A fitted model's guesses for possibly hypothetical materials:

1. Fm3̄m BaTe(100) grown on P4₂/nmc HfO₂(001): ML-r²SCAN+rVV10 (remark: this method failed a lab check) separation work 0.6 J m⁻²
2. Fm3̄m Rb₂O(111) grown on Fd3̄m Si(111), lattice match 3: ML-r²SCAN+rVV10 (remark: this method failed a lab check) separation work 0.6 J m⁻²
3. P4/nmm WO3(001) on Fm-3m Al(100): ML-r²SCAN+rVV10 (remark: this method failed a lab check) separation work 1.6 J m⁻²
4. I4/mmm TiAl3(001) on P3221 SiO2(10-10): ML-r²SCAN+rVV10 (remark: this method failed a lab check) separation work 2.9 J m⁻²
5. F4̄3m ZnTe(100) grown on F4̄3m InP(110): ML-r²SCAN+rVV10 (remark: this method failed a lab check) separation work 0.8 J m⁻²
6. I4/mmm Ba₂ZrO₄(001) grown on P4̄m2 Ga₂AsP(001) [zincblende (100)]: ML-r²SCAN+rVV10 (remark: this method failed a lab check) separation work 1.2 J m⁻²
7. Fm-3m YH2(111) on P-3m1 SnSe2(0001): ML-r²SCAN+rVV10 (remark: this method failed a lab check) separation work 2.0 J m⁻²
8. I4̄ Ti₃Ge(100) grown on Fd3̄m Si(100): ML-r²SCAN+rVV10 (remark: this method failed a lab check) separation work 3.2 J m⁻²
9. Pnma PtGe(001) grown on P6₃/mmc Nb₂InC(0001): ML-r²SCAN+rVV10 (remark: this method failed a lab check) separation work 3.8 J m⁻²
10. Pm3̄m TbHg(100) grown on I4mm Pb₂ZrTiO₆(110) [perovskite (100)]: ML-r²SCAN+rVV10 (remark: this method failed a lab check) separation work 3.3 J m⁻²
11. Cmce Ga(001) grown on P6₃/mmc PdTe(101̄0): ML-r²SCAN+rVV10 (remark: this method failed a lab check) separation work 1.3 J m⁻²
12. R3̄m KErTe₂(101̄4) grown on P6₃/mmc MoTe₂(0001): ML-r²SCAN+rVV10 (remark: this method failed a lab check) separation work 0.3 J m⁻²
13. Ia3̄ Y₂O₃(110) grown on P6₃/m Ca₅P₃O₁₂F(112̄0): ML-r²SCAN+rVV10 (remark: this method failed a lab check) separation work 1.3 J m⁻²
14. F-43m GaAs(110) on P4/mcc TaTe4(100): ML-r²SCAN+rVV10 (remark: this method failed a lab check) separation work 0.4 J m⁻²
15. Pnma SnS(100) grown on I4̄2m Cu₂ZnGeSe₄(001): ML-r²SCAN+rVV10 (remark: this method failed a lab check) separation work 0.5 J m⁻²
16. Fm-3m Ir(100) on P4/mbm YB4(001): ML-r²SCAN+rVV10 (remark: this method failed a lab check) separation work 5.3 J m⁻²
17. Fm-3m ZrN(100) on R-3m RbHoSe2(0001): ML-r²SCAN+rVV10 (remark: this method failed a lab check) separation work 0.2 J m⁻²
18. Fm3̄m CaS(100) grown on P6₃mc CdSe(101̄0): ML-r²SCAN+rVV10 (remark: this method failed a lab check) separation work 0.5 J m⁻²
19. P3̄m1 La₂O₃(0001) grown on P4̄m2 InGaP₂(112) [zincblende (110)]: ML-r²SCAN+rVV10 (remark: this method failed a lab check) separation work 1.1 J m⁻²
20. Fm3̄m Ag(100) grown on P4/nbm BaAl₂Te₄(100), lattice match 2: ML-r²SCAN+rVV10 (remark: this method failed a lab check) separation work 0.6 J m⁻²
21. P4/mmm TiAlN₂(001) [rock salt (100)] grown on I4/mcm KN₃(112): ML-r²SCAN+rVV10 (remark: this method failed a lab check) separation work 0.8 J m⁻²
22. C2/m Sr2Ru3O10(100) on P63mc AlN(10-10), fit 2: ML-r²SCAN+rVV10 (remark: this method failed a lab check) separation work 1.9 J m⁻²
23. R-3m Bi2Te2S(0001) on P42/nmc ZrO2(001): ML-r²SCAN+rVV10 (remark: this method failed a lab check) separation work 0.3 J m⁻²
24. Fm-3m MgO(100) on Pnma SrNbO3(010): ML-r²SCAN+rVV10 (remark: this method failed a lab check) separation work 2.3 J m⁻²